Estimated by a model fitted to DFT

| Compound | Space group | System | Theory | Result |
|---|---|---|---|---|
| Cu2O | - | +2 state of the Sn interstitial, cuprite | estimated r2SCAN | diffusion barrier 0.82 eV |
| Y3Al5O12 | Ia-3d | Cl migration by the vacancy mechanism, garnet, on O's site, paired with a vacancy of O, charge +3 | estimated r2SCAN | activation energy for migration 1.83 eV |
| YOF | R-3m | Cr(i)(+1), rhombohedral | ML-predicted r2SCAN | activation energy for migration 2.18 eV |
| Sc2O3 | Ia-3 | calcium migration by the vacancy mechanism, bixbyite, on Sc's site, paired with a vacancy of Sc, charge -4 | ML-predicted r2SCAN | hopping barrier for long-range diffusion 2.59 eV |
| SnO2 | - | interstitial Hf [+3], rutile | ML-r2SCAN | migration energy 1.39 eV |
| wurtzite GaN | - | Cd_Ga-V_Ga pair, q = -4 | ML-r2SCAN | migration barrier 2.21 eV |
| silicon | - | +2 state of Ta interstitial | ML-predicted r2SCAN | rate-limiting migration barrier 2.35 eV |
| wurtzite BeO | - | Fe_i in the +2 charge state | ML-estimated r2SCAN | kinetic barrier to long-range diffusion 1.7 eV |
| Al2O3 | C2/m | interstitial As diffusion, θ-phase, charge +3 | ML-r2SCAN | diffusion barrier 1.23 eV |
| AlAs | - | +2 state of Ru_i, zinc-blende | estimated HSE06 | diffusion barrier 1.48 eV |
| MgO | Fm-3m | Cu(i) [+2], rock-salt | ML-estimated r2SCAN | energy barrier for diffusion (excluding formation) 0.86 eV |
| BN | - | Ru interstitial with charge +1, hexagonal | surrogate r2SCAN | migration barrier 0.42 eV |
| ZnS | F-43m | interstitial As diffusion, zinc-blende, charge -1 | ML-predicted HSE06 | long-range migration barrier 0.85 eV |
| 4H-silicon carbide | - | vacancy-mediated vanadium diffusion on the Si sublattice, 2+ charge state | ML-estimated DFT (r2SCAN) | migration barrier 5.4 eV |
| AlN | P63mc | Si migration by the interstitial mechanism, wurtzite, charge -2 | ML-estimated r2SCAN | energy barrier for diffusion (excluding formation) 1.5 eV |
| SnO | P4/nmm | C migration by the interstitial mechanism, tetragonal, charge +2 | surrogate r2SCAN | rate-limiting migration barrier 1 eV |